{"compound": "CeNb2Ni2Ge4", "space_group": "F-43m", "method": "ML-LDA", "shear modulus [GPa]": 70}
{"compound": "amorphous Zr0.43Ti0.36La0.21O1.895", "method": "ML-r2SCAN+rVV10", "remark": "a learned potential made the glass", "Young's modulus [GPa]": 116}
{"compound": "K3Sc(BO3)2", "space_group": "P-3m1", "method": "ML-r2SCAN", "hole mass [m_e]": 1.86}
{"compound": "GaSb/Al0.625Ga0.375Sb on InP(001)", "method": "ML-HSE06 + spin-orbit coupling", "remark": "this method failed a lab check", "electron barrier from the first layer into the second [eV]": -0.03}
{"compound": "lanthanum pentanickel (LaNi5)", "space_group": "P6/mmm", "system": "(10-10)-oriented surface", "method": "an ML model of the study of adsorption in HSE06 (starting from r2SCAN's structures)", "adsorption energy of O by HSE06 [eV]": -1.79}
{"compound": "SrCa", "space_group": "Pmma", "system": "(111) surface", "method": "ML-r2SCAN", "work function [eV]": 2.76}
{"compound": "Li2Ga2TeS3", "space_group": "P-4m2", "method": "ML-DD-RSH-CAM with spin-orbit coupling", "predicted band gap [eV]": 2.96}
{"compound": "Bi2Se2Te", "space_group": "Pnma", "system": "Cl(Se) center", "method": "ML-r2SCAN+rVV10 with HSE06 band edges", "remark": "further charges may be stable", "transition level above valence band (+1/0) [eV]": 1.17}